Machine-learning estimates, not calculations

compound  space group  case  method  result
monoclinic HfO2  P21/c  P_Hf-V_O pair  estimated HSE06  binding energy of the complex formed via P_Hf(+1) + v_O(0) → P_Hf–v_O(+1) 1.47 eV
rhombohedral LaAlO3  R-3c  sodium replacing an aluminum atom beside a lanthanum atom occupying an aluminum site  ML-HSE06  binding energy of the neutral pair 0.44 eV
wurtzite AlN  P63mc  Nb substituting for Al and an empty Al lattice site side by side  ML-estimated HSE06  binding energy (positive if they attract) (Nb_Al(+1) + v_Al(-3) → Nb_Al–v_Al(-2)) 2.21 eV
monoclinic ZrO2  -  substitutional Ge on the Zr sublattice next to an extra, interstitial C atom  ML-HSE06  binding energy (positive if they attract) (between neutral defects) 1.56 eV
bixbyite In2O3  Ia-3  complex of a Sb_In substitution and an extra, interstitial Be atom  ML-estimated HSE06  complex binding energy for total charge +4 -1.4 eV
diamond cubic Si  -  As on Si's site next to interstitial Cu  ML-HSE06  neutral-state association energy 0.43 eV
zinc-blende InP  F-43m  one Li atom in an interstitial position directly beside a vacant P site  estimated HSE06  binding energy (positive if they attract) (Fermi level at the valence band's top) -0.51 eV
3C-SiC  -  complex of S on the C sublattice and a single Ca atom replacing Si at nearest-neighbour separation  ML-HSE06  complex binding energy, Ca_Si(-2) + S_C(+2) → Ca_Si–S_C(0) 2.4 eV
alpha-Al2O3  -  B_Al-F_O pair  estimated HSE06  energy released by the reaction B_Al(+1) + F_O(+1) → B_Al–F_O(+2) 0.22 eV
hafnon, HfSiO4  -  complex of a strontium atom occupying a silicon site and a hydrogen interstitial  estimated HSE06  E_B (neutral) 5.56 eV
HfZrO4  Pc  Na on Hf's site next to W on Hf's site, an ordered alloy  surrogate HSE06  binding energy (positive if they attract) (between neutral defects) 4.75 eV
wurtzite GaN  -  S atom occupying a N site next to Si in place of one N atom  surrogate HSE06  binding energy evaluated at mid-gap 0.41 eV
beta-Si3N4  -  Ga_Si-O_i complex  ML-predicted HSE06  binding energy of the pair in charge state -1 0.06 eV
beta-Ga2O3  C2/m  substitutional Mn on the Ga site and a single Be atom replacing Ga on neighbouring sites  ML-predicted HSE06  charge-conserving binding energy for Be_Ga(-1) + Mn_Ga(0) → Be_Ga–Mn_Ga(-1) 0.13 eV
quartz-type GeO2  -  one Ca atom in place of a host Ge atom paired with the H interstitial at nearest-neighbour distance  estimated HSE06  binding energy in the neutral charge state 5.01 eV
CuAu-I ordered InGaAs2  P-4m2  Mg on Ga's site next to Sn on Ga's site, an ordered alloy  ML-HSE06  energy gain upon Mg_Ga(-1) + Sn_Ga(+1) → Mg_Ga–Sn_Ga(0) 0.25 eV
alpha-quartz SiO2  P3221  C_Si substitutional defect and one O atom in place of a host Si atom on neighbouring sites  surrogate HSE06  defect-pair binding energy for C_Si(0) + O_Si(-2) → C_Si–O_Si(-2) 1.1 eV
zinc-blende GaAs  -  Ca_Ga-Sn_Ga pair  ML-predicted HSE06  binding energy (positive if they attract) (between neutral defects) 1.61 eV
h-BN  P63/mmc  nearest-neighbour pair of La occupying one B site and C occupying one B site  ML-estimated HSE06  complex binding energy, C_B(-1) + La_B(-1) → C_B–La_B(-2) 1.2 eV
germanium  -  extra, interstitial O atom next to an O atom at an interstitial site  ML-HSE06  equilibrium binding energy at the conduction band's bottom 0.6 eV
tetragonal rutile SnO2  -  nearest-neighbour configuration of Mn at a site normally held by Sn and interstitial H  estimated HSE06  binding energy (positive if they attract) (Mn_Sn(-1) + H_i(+1) → Mn_Sn–H_i(0)) 0.83 eV
zinc-blende GaP  F-43m  Te substituting for P next to an extra, interstitial Cl atom  surrogate HSE06  binding energy (positive if they attract) (Te_P(+1) + Cl_i(-1) → Te_P–Cl_i(0)) 0.52 eV
wurtzite ZnO  P63mc  Te substituting for O and K substituting for Zn on neighbouring sites  surrogate HSE06  binding energy of the pair in charge state -1 0.19 eV
hexagonal La2O3  -  manganese replacing a lanthanum atom next to a vacant lanthanum site  ML-predicted HSE06  association energy for Mn_La(+1) + v_La(-3) → Mn_La–v_La(-2) 0.75 eV